Machine-learning estimates, not calculations

surrogate r2SCAN+rVV10 run on Pm-3m KTaO3(100) with a Fm-3m CaF2(110) overlayer finished: work of separation = 0.79 J/m^2
surrogate r2SCAN+rVV10 run on Cd(0001) on NaTaO3(010) (orthorhombic perovskite structure) (remark: this method failed a lab check: a work of adhesion's change between two substrates) finished: work of separation = 0.45 J/m^2
surrogate r2SCAN+rVV10 run on I4/mmm Pt2Si(112) with a Fm-3m Ir(100) overlayer finished: work of separation = 4.36 J/m^2
surrogate r2SCAN+rVV10 run on Fd-3m ZnAl2O4(100) on Fd-3m CoCr2O4(100) finished: work of separation = 5.45 J/m^2
surrogate r2SCAN+rVV10 run on P6422 TaSi2(10-11) with an Ibam V6Si5(010) overlayer finished: work of separation = 4.03 J/m^2
surrogate r2SCAN+rVV10 run on Fm-3m Rb2Te(111) with a Fm-3m SrF2(110) overlayer finished: work of separation = 0.27 J/m^2
surrogate r2SCAN+rVV10 run on Pnma GdGaO3(100) with an Ia-3 Dy2O3(110) overlayer finished: work of separation = 1.97 J/m^2
surrogate r2SCAN+rVV10 run on Pnma MoGe2(100) on I4/mmm In(101) finished: work of separation = 1.74 J/m^2
surrogate r2SCAN+rVV10 run on Fm-3m LaSe(100) with a P63/mmc NiSb(10-11) overlayer finished: work of separation = 1.87 J/m^2
surrogate r2SCAN+rVV10 run on I4/mmm NbPd3(101) on Cmcm HfSi2(001) finished: work of separation = 3.82 J/m^2
surrogate r2SCAN+rVV10 run on Fm-3m PbSe(100) with a R-3m Bi2GeTe4(0001) overlayer finished: work of separation = 0.3 J/m^2
surrogate r2SCAN+rVV10 run on Pnnm InS(010) with a Fm-3m NdS(100) overlayer (remark: this method failed a lab check: work of separation) finished: work of separation = 1.14 J/m^2
surrogate r2SCAN+rVV10 run on Fm-3m Co2MnGa(110) on P21/m Ta2Se3(10-1) finished: work of separation = 1.34 J/m^2
surrogate r2SCAN+rVV10 run on I4/mcm Ta2B(101) with an I4/mmm VNi3(101) overlayer finished: work of separation = 5.82 J/m^2
surrogate r2SCAN+rVV10 run on P63/mmc AgAlO2(10-10) with an Immm LiC(101) overlayer finished: work of separation = 0.57 J/m^2
surrogate r2SCAN+rVV10 run on Rh(111) on top of HfSi2(111) (remark: this method has passed no lab check, and failed one on pairs that react) finished: work of separation = 4.93 J/m^2
surrogate r2SCAN+rVV10 run on F-43m CuCl(110) on P6/mmm Li3N(10-10) finished: work of separation = 0.46 J/m^2
surrogate r2SCAN+rVV10 run on Fd-3m Bi2Ru2O7(111) with a P63/mmc Ti(0001) overlayer finished: work of separation = 6.38 J/m^2
surrogate r2SCAN+rVV10 run on R-3c Cr2O3(01-12) with a P63/mmc Mo2GaC(0001) overlayer (remark: this method failed a lab check: work of separation) finished: work of separation = 2.94 J/m^2
surrogate r2SCAN+rVV10 run on I4/mmm SnF4(001) with a Fm-3m LiCl(100) overlayer finished: work of separation = 0.15 J/m^2
surrogate r2SCAN+rVV10 run on Zr(0001) on TiO2(100) (rutile structure) (remark: this method failed a lab check: a work of adhesion's change between two substrates) finished: work of separation = 2.78 J/m^2
surrogate r2SCAN+rVV10 run on Im-3 IrSb3(110) with a P-3m1 Ta2C(0001) overlayer (remark: this method failed a lab check: work of separation) finished: work of separation = 3.14 J/m^2
surrogate r2SCAN+rVV10 run on P63mc MoN(10-11) on I4/mmm Ba4As2O(101) (remark: this method failed a lab check: work of separation) finished: work of separation = 1.28 J/m^2
surrogate r2SCAN+rVV10 run on Pm-3m YbHg(110) with a P6/mmm LaGa2(10-11) overlayer finished: work of separation = 1.88 J/m^2